Machine-learning estimates, not calculations

{"formula": "cubic boron arsenide", "case": "P incorporated on the As sublattice complexed with interstitial As", "xc": "estimated HSE", "binding energy (positive if they attract) (between neutral defects) [eV]": 0.64}
{"formula": "β-silicon nitride", "sg": "P6_3/m", "case": "C incorporated on the Si sublattice complexed with Li incorporated on the Si sublattice", "xc": "ML-HSE", "binding energy (positive if they attract) (C_Si(+1) + Li_Si(0) → C_Si–Li_Si(+1)) [eV]": 1.91}
{"formula": "wurtzite gallium nitride", "case": "Ca incorporated on the Ga sublattice complexed with Si incorporated on the N sublattice", "xc": "ML-HSE", "binding energy (positive if they attract) (Ca_Ga(-1) + Si_N(-1) → Ca_Ga–Si_N(-2)) [eV]": -0.91}
{"formula": "tungstenite (tungsten disulfide)", "sg": "P6_3/mmc", "case": "C incorporated on the S sublattice complexed with C incorporated on the S sublattice", "xc": "estimated HSE", "binding energy (positive if they attract) (between neutral defects) [eV]": 1.37}